Machine-learning estimates, not calculations

## diamond-cubic Ge [#227], interstitial vanadium diffusion, q=+3
estimated r2SCAN results
migration barrier: 0.94 eV

## beta-Ga2O3 [C2/m], Ag on Ga's site next to C on O's site
ML-estimated HSE06 results
remark: shallow levels aren't counted
transition level ε(+4/+2) measured from the VBM: 2 eV

## cassiterite (SnO2), complex of a substitutional S impurity at the O site and a substitutional Ga impurity at the Sn site
ML-predicted HSE06 results
remark: shallow levels aren't counted
transition level ε(+3/+1) measured from the VBM: 1.44 eV

## wurtzite GaN, complex of an O interstitial defect and a substitutional Hf impurity at the Ga site
ML-estimated HSE06 results
binding energy Eb for Hf_Ga^{+1} + O_i^{0} ⇌ (Hf_Ga–O_i)^{+1} (isolated defects minus complex): 0.6 eV

## 3C-SiC [#216], migration of the Sr_Si–Va_Si pair, q=+2
estimated HSE06 results
migration barrier: 5.58 eV

## YF3 [Pnma], Zr migration by the interstitial mechanism, orthorhombic, charge +2
ML-predicted HSE06 results
migration barrier: 1.75 eV

## baddeleyite (ZrO2), complex of a Ni interstitial defect and a substitutional Ga impurity at the Zr site
ML-HSE06 results
remark: shallow levels aren't counted
transition level ε(+3/+2) measured from the VBM: 0.27 eV

## α-quartz SiO2 [#154], complex of a vacant Si site and a substitutional C impurity at the O site
estimated HSE06 results
binding energy Eb for C_O^{0} + Va_Si^{0} ⇌ (C_O–Va_Si)^{0} (isolated defects minus complex): 6.77 eV

## rutile GeO2 [#136], complex of a substitutional Si impurity at the Ge site and a substitutional Fe impurity at the Ge site
surrogate HSE06 results
binding energy Eb for Fe_Ge^{+2} + Si_Ge^{0} ⇌ (Fe_Ge–Si_Ge)^{+2} (isolated defects minus complex): 0.16 eV

## β-Si3N4, complex of a substitutional Sc impurity at the Si site and a substitutional Sc impurity at the Si site
estimated HSE06 results
remark: shallow levels aren't counted
transition level ε(+1/0) measured from the VBM: 0.13 eV

## ordered Hf0.5Zr0.5O2 [#7], complex of an O self-interstitial and a F interstitial defect, an ordered alloy
estimated HSE06 results
binding energy Eb for EF at the CBM (isolated defects minus complex): 0.48 eV

## cubic diamond (C), complex of a Fe interstitial defect and B on a lattice site
ML-estimated HSE06 results
binding energy Eb for B_C^{-1} + Fe_i^{+2} ⇌ (B_C–Fe_i)^{+1} (isolated defects minus complex): 2.97 eV

## hcp Ru [#194], migration of the B_Ru–Va_Ru pair
surrogate r2SCAN results
migration barrier: 1.65 eV

## alpha-Al2O3 [R-3c], Ga on Al's site next to N on O's site
ML-predicted HSE06 results
binding energy Eb for Ga_Al^{-2} + N_O^{-1} ⇌ (Ga_Al–N_O)^{-3} (isolated defects minus complex): -0.87 eV

## wurtzite AlN [#186], complex of a substitutional Zn impurity at the Al site and a substitutional Mn impurity at the Al site
ML-HSE06 results
binding energy Eb for Mn_Al^{-1} + Zn_Al^{-1} ⇌ (Mn_Al–Zn_Al)^{-2} (isolated defects minus complex): -0.53 eV

## monoclinic HfO2, complex of a F interstitial defect and a substitutional La impurity at the Hf site
ML-predicted HSE06 results
remark: shallow levels aren't counted
transition level ε(0/-2) measured from the VBM: 1.69 eV